Estimates, from a fitted model

Each compound, then its ML-estimated enthalpy of formation from the elements [eV/atom]
LiSn<sub>2</sub> is -0.25
In<sub>2</sub>Zn<sub>11</sub> is -0.03
Ca<sub>2</sub>Cr<sub>4</sub>FeO<sub>9</sub> is -2.52
LiH<sub>2</sub>ClO<sub>3</sub> is -0.77
Hf<sub>2</sub>CrB<sub>2</sub> is -0.72
Hf2MgF10 is -4.01
PrTa<sub>2</sub>BO<sub>8</sub> is -3.21
YbGaAu is -0.74
Pd<sub>3</sub>N is 0.08
Li<sub>2</sub>O<sub>5</sub> is -0.80
Ru2CeO6 is -1.94
Cs3InSe4 is -1.16
Na<sub>2</sub>CaBi<sub>2</sub>CO<sub>7</sub> is -1.90
MnFe<sub>2</sub>Se<sub>4</sub> is -0.48
Zr0.95Ti0.05Br3.23 is -1.61
ordered Si<sub>0.5</sub>Ge<sub>0.5</sub>Se<sub>2</sub> (I4<sub>1</sub>/amd, No. 141) is -0.46
AlSi<sub>3</sub> is 0.02
Tb<sub>2</sub>Br<sub>9</sub>N<sub>5</sub> is -0.93
Zn<sub>3</sub>AsS<sub>4</sub>I is -0.67
Li<sub>2</sub>V<sub>3</sub>O<sub>7</sub> is -2.52
trithallium phosphate (Tl<sub>3</sub>PO<sub>4</sub>) is -1.63
Rh<sub>3</sub>Ho<sub>7</sub> is -0.68
SnF<sub>5</sub> is -2.29
Ce2Al is -0.31
Ga(ClO3)3 (P63) is -0.38
CS is 0.37
InCl5 is -0.90
indium(III) hydride (InH<sub>3</sub>) is 0.33
EuI3 is -1.50
ordered Ba<sub>4</sub>Mg<sub>3</sub>SiSe<sub>8.5</sub>S<sub>0.5</sub> is -1.79
Pt3N4 is 0.37
rock-salt cerium monocarbide is -0.48